Formula & Space group & Method & Estimated bandgap energy [eV] \\
\hline
tetragonal CaRbCsH4 & I4mm, #107 & ML-r2SCAN & 3.6 \\
orthorhombic PdSb3Zn2 & Pmmn, #59 & ML-r2SCAN & 0.0 \\
orthorhombic Sn12Hf15Y3C2 & Immm, #71 & ML-r2SCAN & 0.0 \\
rhombohedral Ga3Ta8N5 & R-3m, #166 & ML-r2SCAN+rVV10 & 0.0 \\
tetragonal InFeCo2 & P4/mmm, #123 & ML-r2SCAN & 0.0 \\
cubic Ni3CoPd4As4 & P-43m, #215 & ML-r2SCAN & 0.0 \\
orthorhombic CdGeSe3 & C222_1, #20 & ML-r2SCAN+rVV10 & 1.5 \\
Ca2NiPtN & P4/mmm & ML-r2SCAN & 0.0 \\
hexagonal Ag5Cu & P-62m, #189 & ML-r2SCAN & 0.0 \\
trigonal ordered SrAs0.5P0.5 & P3m1, #156 & ML-r2SCAN+rVV10 & 0.4 \\
tetragonal AuPd2Ni2Nb & I-4m2, #119 & ML-r2SCAN & 0.0 \\
trigonal ordered Ta0.5Nb0.5SnN3 & P3m1, #156 & ML-r2SCAN & 1.1 \\